Estimates for ideal, clean interfaces

We ran ML-estimated r2SCAN+rVV10 on rhombohedral KYS2 (10-14) covered by tetragonal CuAl2 (211) (remark: this method failed a lab check: work of separation) and found that its interfacial work of separation is 0.87 J m-2.

We ran ML-estimated r2SCAN+rVV10 on cubic CuI (110) covered by tetragonal Cu2CdSiTe4 (110) and found that its interfacial work of separation is 0.52 J m-2.

We ran ML-estimated r2SCAN+rVV10 on Fm-3m InTe(100) on Fm-3m K2PtCl6(100) (remark: this method failed a lab check: work of separation) and found that its interfacial work of separation is 0.18 J m-2.

We ran ML-estimated r2SCAN+rVV10 on hexagonal WSe2 (0001) covered by cubic Rh2P (111) (remark: this method failed a lab check: work of separation) and found that its interfacial work of separation is 0.77 J m-2.

We ran ML-estimated r2SCAN+rVV10 on trigonal Ba5Ta4O15 (0001) covered by monoclinic ScAl3N4 (010) [wurtzite (11-20)] and found that its interfacial work of separation is 0.95 J m-2.

When cubic Bi2Ru2O7 (110) covered by hexagonal Ti3Se4 (10-10) is calculated with ML-estimated r2SCAN+rVV10, the interfacial work of separation is 2.4 J m-2.

We ran ML-estimated r2SCAN+rVV10 on tetragonal AlGaAs2 (001) [zincblende (100)] covered by tetragonal BaTe2 (101) and found that its interfacial work of separation is 0.78 J m-2.

When orthorhombic YAlO3 (110) covered by cubic ScB12 (111) is calculated with ML-estimated r2SCAN+rVV10 (remark: this method failed a lab check: work of separation), the interfacial work of separation is 1.96 J m-2.